Crystal, Symmetry, Case, Theory, Remark, Result
manganese ruthenium tungsten oxide Mn2Ru6WO12, I-42d, -, ML-hybrid DFT (HSE06), -, estimated min. direct gap 1.39 eV
PdSeO4, C2/c, evaluated at temperature T = 300 K, ML-DFT (r2SCAN), -, median relaxation time of heat-carrying phonons 9.2 ps
Sb(SeH)Se, Pnma, -, ML-DFT (r2SCAN), -, specific heat at constant volume at 298 K 0.302 kJ/(kg K)
Ca3HfAg4, P4/mmm, -, ML-DFT (r2SCAN), -, "ε″ (interband, 1.25 eV) 13.1"
Ba2Pd3InBi4, P-4m2, -, ML-r2SCAN+rVV10, -, ħω_p (max) 3.78 eV
osmium(0001)/zirconium disilicide (001), -, -, ML-r2SCAN+rVV10, this method failed a lab check, "min(W_sep, 2γ_metal) 4.12 J/m²"
lutetium cobalt iodide Lu6CoI10, P-1, evaluated at temperature T = 300 K, ML-r2SCAN+rVV10, -, percent of lattice heat conduction due to interband phonon tunneling 11.1
VSiGe3S4, R3, -, ML-DFT (r2SCAN), -, vibrational Helmholtz energy A_vib at 50 K 41.2 meV/atom